Machine-learning estimates for materials that may not exist.

| Formula | Symmetry | System | Method | Result |
|---|---|---|---|---|
| ordered W$_{0.75}$Mo$_{0.25}$Se$_2$ | P$\bar{6}$m2 | calculated at 300 K | ML-r²SCAN+rVV10 | phonon thermal conductivity parallel to c 1.38 W/m-K |
| C$_{17}$H$_{15}$N$_3$ | P$\bar{1}$ | - | ML-r²SCAN + SOC | bandgap (r2SCAN, SOC included) 2.52 eV |